A fitted model's guesses:

ML-r²SCAN run on CaTiO3 (calcium titanate) in R-3c, rhombohedral, (11-20)-oriented surface finished: E_surf = 1.19 J/m2
ML-r²SCAN run on Nb16 Pd1 Rh1 in P4_2mc, tetragonal, (101)-oriented surface finished: E_surf = 2.51 J/m2